ML estimates for materials that may not exist (not calculations):

According to ML-r2SCAN+rVV10, monolayer BiOBr on 1T-TaS2 has a work of separation without relaxation of 0.24 J m-2.
According to ML-r2SCAN+rVV10, the NbC (100)/SnO monolayer contact has a work of separation without relaxation of 0.66 J m-2.
According to ML-r2SCAN+rVV10, the In (001)/MoSe2 monolayer contact has a work of separation without relaxation of 0.41 J m-2.
According to ML-r2SCAN+rVV10, monolayer α-In2Se3 (tetrahedral In down) on VSe2 has a work of separation without relaxation of 0.24 J m-2.
At the ML-r2SCAN+rVV10 level, the Nb2CS2/BiOBr monolayer contact shows a work of separation without relaxation of 0.25 J m-2.
According to ML-r2SCAN+rVV10, monolayer BiOCl on Pt(111) has a work of separation without relaxation of 0.46 J m-2.
At the ML-r2SCAN+rVV10 level, monolayer SnSe on Pd(100) shows a work of separation without relaxation of 2.52 J m-2.
According to ML-r2SCAN+rVV10, the Cu (110)/phosphorene monolayer contact has a work of separation without relaxation of 1.67 J m-2.
At the ML-r2SCAN+rVV10 level, the Pt3Sn (111)/PtTe2 monolayer contact shows a work of separation without relaxation of 1.41 J m-2.
At the ML-r2SCAN+rVV10 level, the Sb (01-12)/GeSe monolayer contact shows a work of separation without relaxation of 0.43 J m-2.
At the ML-r2SCAN+rVV10 level, monolayer PtSe2 on Y(10-10) shows a work of separation without relaxation of 4.31 J m-2.
At the ML-r2SCAN+rVV10 level, monolayer ZrS3 on Bi(0001) shows a work of separation without relaxation of 0.31 J m-2.
According to ML-r2SCAN+rVV10, the Ir (111)/α-In2Se3 monolayer (octahedral In down) contact has a work of separation without relaxation of 1.65 J m-2.
According to ML-r2SCAN+rVV10, the TiN (100)/InSe monolayer contact has a work of separation without relaxation of 0.60 J m-2.
According to ML-r2SCAN+rVV10, monolayer SnSe on Pt3Sn(111) has a work of separation without relaxation of 1.59 J m-2.
At the ML-r2SCAN+rVV10 level, the Re (0001)/PdS2 monolayer contact shows a work of separation without relaxation of 3.47 J m-2.
At the ML-r2SCAN+rVV10 level, the Cd (0001)/ZrS2 monolayer contact shows a work of separation without relaxation of 0.59 J m-2.
At the ML-r2SCAN+rVV10 level, the As (01-12)/MoSi2N4 monolayer contact shows a work of separation without relaxation of 0.32 J m-2.
According to ML-r2SCAN+rVV10, the Ru (11-20)/GaSe monolayer contact has a work of separation without relaxation of 1.56 J m-2.
According to ML-r2SCAN+rVV10, the Zr (0001)/TiS3 monolayer contact has a work of separation without relaxation of 6.73 J m-2.
At the ML-r2SCAN+rVV10 level, the MoSi2 (110)/TiS3 monolayer contact shows a work of separation without relaxation of 1.65 J m-2.
At the ML-r2SCAN+rVV10 level, monolayer PtSe2 on PdBi2 shows a work of separation without relaxation of 0.43 J m-2.
At the ML-r2SCAN+rVV10 level, monolayer SnS on TiTe2 shows a work of separation without relaxation of 0.33 J m-2.
At the ML-r2SCAN+rVV10 level, monolayer WSSe (S side down) on Al(111) shows a work of separation without relaxation of 0.39 J m-2.
According to ML-r2SCAN+rVV10, the Y (10-10)/BiOI monolayer contact has a work of separation without relaxation of 1.32 J m-2.
According to ML-r2SCAN+rVV10, the Os (10-10)/GaTe monolayer contact has a work of separation without relaxation of 1.57 J m-2.
According to ML-r2SCAN+rVV10, the V (110)/SnSe monolayer contact has a work of separation without relaxation of 4.39 J m-2.
At the ML-r2SCAN+rVV10 level, monolayer PdSe2 on graphite shows a work of separation without relaxation of 0.33 J m-2.
According to ML-r2SCAN+rVV10, the Sb (0001)/SnO monolayer contact has a work of separation without relaxation of 0.24 J m-2.
At the ML-r2SCAN+rVV10 level, monolayer WS2 on Ir(110) shows a work of separation without relaxation of 1.76 J m-2.
At the ML-r2SCAN+rVV10 level, the Ti (10-11)/Bi2Se3 monolayer contact shows a work of separation without relaxation of 5.96 J m-2.
According to ML-r2SCAN+rVV10, monolayer BiOCl on ZrSiTe has a work of separation without relaxation of 0.20 J m-2.